{"compound": "Zr6AuBi2", "space_group": "P-62m", "system": "Bi and Au on each other's sites, charge: 0", "method": "ML-r2SCAN meta-GGA", "formation energy of a close antisite pair [eV]": 1.14}
{"compound": "SbB3O6", "space_group": "C2, #5", "system": "B_O–O_B double antisite, charge: 0", "method": "ML-r2SCAN meta-GGA", "formation energy of a close antisite pair [eV]": 9.40}
{"compound": "IrSc2O6", "space_group": "Pc, #7", "system": "Sc_Ir–Ir_Sc double antisite, charge: 0", "method": "ML-r2SCAN meta-GGA", "formation energy of a close antisite pair [eV]": 1.18}
{"compound": "Ga4CaBaO8", "space_group": "Imm2, #44", "system": "Ba_Ca–Ca_Ba double antisite, charge: 0", "method": "ML-r2SCAN meta-GGA", "formation energy of a close antisite pair [eV]": 1.19}
{"compound": "AlLi5Te4", "space_group": "P2_1/m, #11", "system": "Te_Li–Li_Te double antisite, charge: 0", "method": "ML-r²SCAN+rVV10", "formation energy of a close antisite pair [eV]": 3.24}
{"compound": "NbMoSn2", "space_group": "P2/c", "system": "Mo and Sn on each other's sites, charge: 0", "method": "ML-r2SCAN meta-GGA", "formation energy of a close antisite pair [eV]": 2.27}
{"compound": "Rh4Cr", "space_group": "I4/m, #87", "system": "Cr_Rh–Rh_Cr double antisite, charge: 0", "method": "ML-r2SCAN meta-GGA", "formation energy of a close antisite pair [eV]": 0.30}
{"compound": "Cu12Ni3MoRh8", "space_group": "P1", "system": "Rh and Mo on each other's sites, charge: 0", "method": "ML-r2SCAN meta-GGA", "formation energy of a close antisite pair [eV]": -0.15}
{"compound": "WNb9O25", "space_group": "C2, #5", "system": "Nb_W–W_Nb double antisite, charge: 0", "method": "ML-r²SCAN+U", "formation energy of a close antisite pair [eV]": -0.20}
{"compound": "AlLaAs2", "space_group": "P2_1/c, #14", "system": "Al_La–La_Al double antisite, charge: 0", "method": "ML-r²SCAN+rVV10", "formation energy of a close antisite pair [eV]": 3.16}
{"compound": "Nb8Pr7CaO32", "space_group": "C2, #5", "system": "Nb_Pr–Pr_Nb double antisite, charge: 0", "method": "ML-r2SCAN meta-GGA", "formation energy of a close antisite pair [eV]": 2.03}
{"compound": "Ir2SrSb2", "space_group": "P4/nmm, #129", "system": "Ir_Sb–Sb_Ir double antisite, charge: 0", "method": "ML-r2SCAN meta-GGA", "formation energy of a close antisite pair [eV]": 2.43}
{"compound": "Bi4Sb3S", "space_group": "Pm", "system": "Sb and S on each other's sites, charge: 0", "method": "ML-r²SCAN+rVV10", "formation energy of a close antisite pair [eV]": -0.06}
{"compound": "V4ZnSnC2", "space_group": "P-6m2", "system": "Zn and Sn on each other's sites, charge: 0", "method": "ML-r2SCAN meta-GGA", "formation energy of a close antisite pair [eV]": 0.15}
{"compound": "Ag3Sr2Ge", "space_group": "Pmm2, #25", "system": "Sr_Ag–Ag_Sr double antisite, charge: 0", "method": "ML-r2SCAN meta-GGA", "formation energy of a close antisite pair [eV]": 1.84}
{"compound": "GaCuHf", "space_group": "P6_3/mmc, #194", "system": "Hf_Ga–Ga_Hf double antisite, charge: 0", "method": "ML-r2SCAN meta-GGA", "formation energy of a close antisite pair [eV]": 2.44}
{"compound": "PtNi7CoTi7Mg7", "space_group": "Pbam, #55", "system": "Ni_Ti–Ti_Ni double antisite, charge: 0", "method": "ML-r2SCAN meta-GGA", "formation energy of a close antisite pair [eV]": 0.98}
{"compound": "Rh4CAl2", "space_group": "P1, #1", "system": "C_Al–Al_C double antisite, charge: 0", "method": "ML-r2SCAN meta-GGA", "formation energy of a close antisite pair [eV]": 3.58}
{"compound": "TiGe", "space_group": "P2_13, #198", "system": "Ge_Ti–Ti_Ge double antisite, charge: 0", "method": "ML-r2SCAN meta-GGA", "formation energy of a close antisite pair [eV]": 2.84}
{"compound": "ScYS2O8F2", "space_group": "P2_1, #4", "system": "F_O–O_F double antisite, charge: 0", "method": "ML-r2SCAN meta-GGA", "formation energy of a close antisite pair [eV]": 2.19}
{"compound": "Ag2ScLa", "space_group": "P4/mmm, #123", "system": "La_Sc–Sc_La double antisite, charge: 0", "method": "ML-r2SCAN meta-GGA", "formation energy of a close antisite pair [eV]": 0.35}
{"compound": "AlAg8", "space_group": "P-31m, #162", "system": "Al_Ag–Ag_Al double antisite, charge: 0", "method": "ML-r2SCAN meta-GGA", "formation energy of a close antisite pair [eV]": 0.03}
{"compound": "IrCoMn2", "space_group": "Imm2, #44", "system": "Co_Mn–Mn_Co double antisite, charge: 0", "method": "ML-r2SCAN meta-GGA", "formation energy of a close antisite pair [eV]": 0.12}
{"compound": "CoZnPb2Ge2O8", "space_group": "P3, #143", "system": "Ge_Zn–Zn_Ge double antisite, charge: 0", "method": "ML-r²SCAN+U", "formation energy of a close antisite pair [eV]": 1.10}